Approximate values: calculated results with some random noise added.

For the E_rel (lowest found at r = 4.33 Å, q = -4, zero at the nearest pair) for a v_Y-N_O pair in C-type Y₂O₃ (remark: N_O–v_Y(-4) may not be converged), the approximate r2SCAN meta-GGA value is -0.46 eV.
Estimated (0/2-) charge transition level above the VBM for Ga on Zr's site next to La on Zr's site in monoclinic ZrO2 (P21/c) (remark: the host may rearrange around Ga_Zr–La_Zr(0)) (approximate r2SCAN meta-GGA): about 1.09 eV.
Checked the approximate r2SCAN meta-GGA interfacial segregation energy relative to bulk In₀.₅Ga₀.₅As for Zn_Al, Zn_Ga or Zn_In at the In₀.₅Al₀.₅As/In₀.₅Ga₀.₅As(001) interface (0.72 × 10¹⁴ atoms per square centimeter) and got -0.03 eV.
Method: approximate HSE06 hybrid DFT; property: (2+/+) charge transition level above the VBM; structure: a Si_N-B_Si pair in β-Si₃N₄ (remark: B_Si–Si_N can rearrange into a lower defect); value: about 1.8 eV.
Evaluating the ΔE_m for migration in the (0 0 1) plane for S hopping between interstitial positions in 4H-SiC (charge state +2, unpaired electrons: 2) (remark: The search reached its limit of time before it had tried every likely hop, so a lower path is likelier than usual; In r2SCAN, with 0 unpaired electrons, a form that isn't compact lies up to 1.0 eV below the one that the barrier counts from; In r2SCAN, in the spin of this record, a form with the displaced host atom further from the guest, or the host further rearranged, lies up to 0.4 eV below the lowest compact form; If the spin changes on the way, to 0 unpaired electrons, the barrier in r2SCAN could be as low as 2.37 eV; If the spin changes on the way, to 0 unpaired electrons, the barrier in HSE06 could be as low as 2.30 eV) with approximate HSE06 hybrid DFT gives 2.97 eV.
Within approximate r2SCAN meta-GGA, the E_rel (lowest found at r = 4.91 Å, q = 0, zero at the nearest pair) for an Y_Zr-F_O pair in monoclinic ZrO₂ (P2₁/c, monoclinic) comes to 0.0 eV.
In approximate HSE06 + SOC, the E_v(Al₀.₁₂₅Ga₀.₈₇₅Sb) - E_v(GaAs₀.₃₁₂₅Sb₀.₆₈₇₅) associated with the Ga₀.₈₇₅Al₀.₁₂₅Sb/GaSb₀.₆₈₇₅As₀.₃₁₂₅ interface grown on InAs(001) is about 0.19 eV.
Applied to a bilayer with W₀.₇₅Mo₀.₂₅Se₂ on top of PtSTe, approximate r2SCAN+rVV10 with HSE06 band edges gives the E_c(Mo₀.₂₅W₀.₇₅Se₂) - E_c(PtSTe) as about -0.03 eV.
For the ΔE_m for migration in the (0 0 1) plane of C hopping between interstitial positions in hexagonal La₂O₃ (charge state +4) (remark: The lowest form's or the saddle's largest moves, in the smaller cell and then in HSE06, add up to over 0.8 Å, so HSE06's value is less sure), approximate HSE06 hybrid DFT yields about 1.47 eV.
If approximate HSE06 hybrid DFT is used for diffusion of C-site O via C vacancies in 4H-SiC (charge state +2), the resulting energy of the highest saddle point for an impurity jump is about 2.8 eV.
Going by approximate r2SCAN meta-GGA, the upper bound on the 3D migration barrier for H migration by the interstitial mechanism in WS2 (P63/mmc, bulk 2H, charge +1) should be 0.6 eV.
For the binding energy (> 0 is attractive) for neutral pair from neutral constituents for a Crᵢ-Ga_Si pair in diamond cubic Si, the approximate HSE06 hybrid DFT value is 2.24 eV.
The migration barrier for 3D diffusion that approximate r2SCAN meta-GGA assigns to Co hopping between interstitial positions in zinc-blende ZnS (charge state +2, unpaired electrons: 3) is about 0.7 eV.
As for substitutional Al on Ge site 4 (2 Ti, 3 Ge and 1 Si neighbors) in the amorphous Ti₀.₃₃(Si,Ge)0.67 contact film on Si₀.₅Ge₀.₅ (sample 4), the dopant segregation energy referenced to the bulk with approximate HSE06 + SOC comes out at about -1.33 eV.
